Surrogate-model predictions

* LuMg (100)/AgIn5Se8 (001): ML-r²SCAN+rVV10 (remark: this method failed a lab check: work of separation) ideal work of separation 2.99 J/m^2
* Pm-3m HoTl(110) on I4/mmm ZrAl3(001): ML-r²SCAN+rVV10 ideal work of separation 2.2 J/m^2
* WSi2 (110) (molybdenum disilicide type) covered by Co (0001): ML-r²SCAN+rVV10 (remark: this method has passed no lab check, and failed one on pairs that react) ideal work of separation 4.25 J/m^2
* PtSn (10-10)/hexagonal CdSe (11-20): ML-r²SCAN+rVV10 (remark: this method failed a lab check: work of separation) ideal work of separation 0.66 J/m^2
* Ta (100)/V2AlC (0001): ML-r²SCAN+rVV10 ideal work of separation 4.47 J/m^2
* Mn2Au (001)/Nd (0001): ML-r²SCAN+rVV10 ideal work of separation 2.69 J/m^2
* I41/amd Sn(110) on Fm-3m LaSe(100): ML-r²SCAN+rVV10 ideal work of separation 1.25 J/m^2
* P6/mmm NbB2(10-11) on Ia-3 Ho2O3(110): ML-r²SCAN+rVV10 (remark: this method failed a lab check: work of separation) ideal work of separation 1.42 J/m^2
* LiYF4 (112) (scheelite type) covered by Al (001): ML-r²SCAN+rVV10 (remark: this method failed a lab check: a work of adhesion's change between two substrates) ideal work of separation 0.34 J/m^2
* K3OI (100)/Si3Ge (112) [diamond structure (110)]: ML-r²SCAN+rVV10 ideal work of separation 1.76 J/m^2
* Cu2GeTe3 (010)/CdSnP2 (110): ML-r²SCAN+rVV10 (remark: this method failed a lab check: work of separation) ideal work of separation 1.19 J/m^2
* Pm-3m LuPd(110) on Pnma ZrGe(110): ML-r²SCAN+rVV10 ideal work of separation 2.23 J/m^2
* Y2Si2O7 (111) (thortveitite type) covered by Cu (001): ML-r²SCAN+rVV10 (remark: this method failed a lab check: a work of adhesion's change between two substrates) ideal work of separation 0.92 J/m^2
* YH2 (111)/WN (10-10): ML-r²SCAN+rVV10 ideal work of separation 2.31 J/m^2
* P212121 GeF2(101) on R-3m KLaTe2(10-14): ML-r²SCAN+rVV10 ideal work of separation 0.53 J/m^2
* Tl(0001) on C-ended Ti3AlC(111) (antiperovskite structure): ML-r²SCAN+rVV10 (remark: this method has passed no lab check, and failed one on pairs that react) ideal work of separation 1.69 J/m^2
* R-3m LiPb(10-11) on Pnma PtGe(001): ML-r²SCAN+rVV10 ideal work of separation 1.78 J/m^2
* Sn (110)/LaH2 (110): ML-r²SCAN+rVV10 ideal work of separation 1.43 J/m^2
* HfO2 (111) (baddeleyite structure) covered by AgMg (110): ML-r²SCAN+rVV10 (remark: this method failed a lab check: a work of adhesion's change between two substrates) ideal work of separation 0.94 J/m^2
* TmAu (110)/Cu2O (110): ML-r²SCAN+rVV10 (remark: this method failed a lab check: work of separation) ideal work of separation 3.02 J/m^2
* Ag2F (01-11)/Pb (111): ML-r²SCAN+rVV10 ideal work of separation 1.13 J/m^2
* Y2C3 (100)/hexagonal NbN (10-10): ML-r²SCAN+rVV10 ideal work of separation 2.04 J/m^2
* Fm-3m Co2MnAl(100) on Cmcm Sr3Sn2O7(100): ML-r²SCAN+rVV10 (remark: this method failed a lab check: work of separation) ideal work of separation 1.45 J/m^2
* TaN (11−20) (ε-TaN structure) covered by TiAl (101): ML-r²SCAN+rVV10 (remark: this method has passed no lab check, and failed one on pairs that react) ideal work of separation 3.06 J/m^2
* NbB (111)/Ag3Sn (001): ML-r²SCAN+rVV10 ideal work of separation 2.46 J/m^2
* Y-ended YB2 (11−21) (aluminium diboride type) covered by Os (0001): ML-r²SCAN+rVV10 (remark: this method has passed no lab check, and failed one on pairs that react) ideal work of separation 2.8 J/m^2
* TaB (010)/Ag3Sn (001): ML-r²SCAN+rVV10 ideal work of separation 3.39 J/m^2
* P42/mnm IrO2(110) on P42/mnm ZnF2(101): ML-r²SCAN+rVV10 (remark: this method failed a lab check: work of separation) ideal work of separation 1.68 J/m^2
* Sr2TiO4 (001)/HgCdTe2 (100) [zincblende (110)]: ML-r²SCAN+rVV10 ideal work of separation 0.4 J/m^2
* LuS (100)/tetragonal BaTiO3 (100): ML-r²SCAN+rVV10 (remark: this method failed a lab check: work of separation) ideal work of separation 1.81 J/m^2
* Sb2Te (0001)/Sr2NBr (10-14): ML-r²SCAN+rVV10 (remark: this method failed a lab check: work of separation) ideal work of separation 0.5 J/m^2
* Bi2Se3 (0001)/Gd3NbO7 (100): ML-r²SCAN+rVV10 ideal work of separation 0.72 J/m^2